dimolybdenum trioxide(141) surface (space group No. 44) by an ML model of the study of adsorption in HSE06 (starting from r²SCAN's structures) -> HSE06-calculated sulfur adsorption energy ΔE_S -1.5 eV